Machine-learning estimates, not calculations

Crystal; Space group; Case; Functional; Remark; Result
monoclinic HfO2; P21/c; Hf_i interstitial beside substitutional Si on the Hf sublattice; estimated HSE06; shallow levels aren't counted; thermodynamic +3/+2 level above the valence band 3.34 eV
α-Al2O3; -; Ag_Al-Si_Al complex; estimated HSE06; shallow levels aren't counted; ε(+1/0) − E_V 0.93 eV
bixbyite Y2O3; -; P in interstitial configuration carrying total charge +3; surrogate HSE06; -; diffusion barrier 1.9 eV
silicon; -; zinc substituting for silicon next to a Fe_i interstitial; ML-HSE06; -; binding energy with pair and constituents neutral 1.72 eV